Machine-learning estimates, not calculations

{"compound": "2H-MoS2", "system": "complex formed by a substitutional Y impurity at the Mo site and the Mo vacancy (Y_Mo–V_Mo)", "method": "surrogate HSE", "remark": "shallow levels aren't counted", "transition level ε(0/-1) measured from the VBM [eV]": 0.06}